Machine-learning estimates for known or invented materials:

Task: estimate the ML-r2SCAN meta-GGA result for RbPO2(SeO3) (P21).
Answer: m*_DOS (electrons) 5 m_e

Task: estimate the ML-r2SCAN meta-GGA result for Cs4PbU3O12 (Im-3m).
Answer: m*_DOS (electrons) 26 m_e

Q: What does ML-r2SCAN meta-GGA give for BiZr2F11 (P21/c)?
A: The m*_DOS (electrons) is 6 m_e.

Q: What does ML-r2SCAN meta-GGA give for Sr3P2S8 (P-3m1)?
A: The m*_DOS (electrons) is 0.7 m_e.

Task: estimate the ML-r2SCAN+rVV10 result for AgPH2Se2 (C2/m).
Answer: m*_DOS (electrons) 0.8 m_e

Task: estimate the ML-r2SCAN+U+rVV10 result for MnFeCl4 (C2/m).
Answer: m*_DOS (electrons) 5 m_e

Q: What does ML-r2SCAN+rVV10 give for bromine(I) fluoride (Cm)?
A: The m*_DOS (electrons) is 3 m_e.

Q: What does ML-r2SCAN meta-GGA give for CaCoO(BiO4) (C2/c)?
A: The m*_DOS (electrons) is 0.7 m_e.

Q: What does ML-r2SCAN meta-GGA give for SrZn2RhO6 (P21/c)?
A: The m*_DOS (electrons) is 5 m_e.

Task: estimate the ML-r2SCAN+rVV10 result for C16H18ClNbO (P-1).
Answer: m*_DOS (electrons) 12 m_e

Q: What does ML-r2SCAN+rVV10 give for ZrSe2Cl2 (C2/m)?
A: The m*_DOS (electrons) is 2.4 m_e.

Q: What does ML-r2SCAN+U give for SrMn(PO4)2 (C2/m)?
A: The m*_DOS (electrons) is 16 m_e.

Task: estimate the ML-r2SCAN meta-GGA result for CaCdPF (P4/nmm).
Answer: m*_DOS (electrons) 0.4 m_e

Task: estimate the ML-r2SCAN meta-GGA result for Ra8Mn7CuSb8O4 (C2/m).
Answer: m*_DOS (electrons) 1.3 m_e

Q: What does ML-r2SCAN+rVV10 give for MgSiS3 (P-3)?
A: The m*_DOS (electrons) is 1.9 m_e.

Q: What does ML-r2SCAN+U give for MnFeSe6O18 (Pm)?
A: The m*_DOS (electrons) is 9 m_e.

Q: What does ML-r2SCAN+U give for Ba3Fe2TiSe8 (Ama2)?
A: The m*_DOS (electrons) is 4 m_e.

Q: What does ML-r2SCAN+rVV10 give for CsPtS6 (P-1)?
A: The m*_DOS (electrons) is 4 m_e.

Task: estimate the ML-r2SCAN+U result for BaMgMn2O6 (P63/mmc).
Answer: m*_DOS (electrons) 7 m_e

Q: What does ML-r2SCAN+rVV10 give for Lu3Ge5BiSe4Br4O5 (P-1)?
A: The m*_DOS (electrons) is 1.0 m_e.

Task: estimate the ML-r2SCAN meta-GGA result for Sr2AcOsO6 (C222).
Answer: m*_DOS (electrons) 2.6 m_e

Task: estimate the ML-r2SCAN meta-GGA result for Cs3La2TbO6 (P1).
Answer: m*_DOS (electrons) 0.7 m_e

Q: What does ML-r2SCAN meta-GGA give for RbNp(SO4)2 (Pbcm)?
A: The m*_DOS (electrons) is 20 m_e.

Task: estimate the ML-r2SCAN+rVV10 result for ErPS4 (P21/c).
Answer: m*_DOS (electrons) 1.7 m_e